Machine-learning estimates, not calculations

{"formula": "rhombohedral cadmium cyanamide (011̄2)/half-Heusler TmNiSb(110) stack", "xc": "estimated r2SCAN+rVV10", "separation work [J m⁻²]": 1.25}
{"formula": "Pm-3m ScAl3(111) on P63/mmc Zr(10-11)", "xc": "estimated r2SCAN+rVV10", "separation work [J m⁻²]": 2.97}
{"formula": "P4/mbm Hf3Si2(100) on P-62m Pd2Ge(10-10)", "xc": "estimated r2SCAN+rVV10", "separation work [J m⁻²]": 4.38}
{"formula": "I41/amd Sn(100) on P63/mmc Zr3Al3C5(0001)", "xc": "estimated r2SCAN+rVV10", "separation work [J m⁻²]": 1.97}
{"formula": "orthorhombic hafnium disilicide (021)/hexagonal Hf₅Si₃(101̄0) stack", "xc": "estimated r2SCAN+rVV10", "separation work [J m⁻²]": 3.58}
{"formula": "tetragonal AlGaAs₂(112) [zincblende (110)]/cubic zinc gallate (110) stack", "xc": "estimated r2SCAN+rVV10", "separation work [J m⁻²]": 1.43}
{"formula": "P4mm PbTiO3(100) on F-43m ZnS(110)", "xc": "estimated r2SCAN+rVV10", "separation work [J m⁻²]": 0.72}
{"formula": "hafnium(0001) on C-terminated ditungsten carbide (110) (ζ-Fe2N type)", "xc": "estimated r2SCAN+rVV10", "remark": "this method has passed no lab check, and failed one on pairs that react", "ideal work of separation (W_sep) [J m⁻²]": 4.79}